# Estimates from a network trained on simulations

- Pnma BiCuS2(001) on I-42m Cu2HgGeS4(001): ML-r2SCAN+rVV10 (remark: this method failed a lab check) work of separation 0.53 J/m²
- amorphous Sn60Ta15W13In12 oxide: ML-r2SCAN+rVV10 (remark: a learned potential made the glass) Young's modulus 107 GPa
- Na₂TlGdO₄ (sodium thallium gadolinium oxide) (Fmmm), pair of Tl_Na and Na_Tl antisite defects, charge: 0: ML-r²SCAN energy to exchange two nearby atoms 0.84 eV
- RbLiZrF6 (P-31c), F vacancy: ML-r2SCAN with HSE06 band edges (remark: further charges may be stable) transition level above valence band (+1/0) 7.39 eV
- β-Al₀.₅In₀.₂₅Ga₁.₂₅O₃/β-Al₁.₂₅In₀.₅Ga₀.₂₅O₃ heterostructure grown on β-Al₁.₅Ga₀.₅O₃(2̄01): an ML model of a dielectric-dependent hybrid+SOC (remark: this method failed a lab check) electron barrier from the first layer into the second 0.31 eV
- Hg₂Ni₃O₈ (mercury nickel oxide) (C2/m): ML-r2SCAN+U predicted band gap 0.75 eV
- CsYSe4 (P4/nbm), (001) surface: ML-r²SCAN ionization potential 1.21 eV
- non-crystalline S₀.₆₁As₀.₃₄La₀.₀₅: ML-r2SCAN+rVV10 (remark: a learned potential made the glass) formation energy -0.20 eV/atom
- non-crystalline HfTiZrOx (Hf:Ti:Zr = 65:21:14): ML-r2SCAN with HSE06's shift (remark: a learned potential made the glass; this method failed a lab check) predicted Tauc gap 4.35 eV
- AuSiPS (P2₁/c): ML-r²SCAN (remark: without LO-TO splitting) top optical phonon 561 cm⁻¹
- Ba₂OTe(001)/Si₂N₂O(110) heterointerface: ML-r2SCAN+rVV10 with HSE06 band edges valence offset (film less substrate) 1.57 eV
- LiMgGaAg₃F₉ (Pm): ML-r²SCAN mean electron mass 0.56 electron masses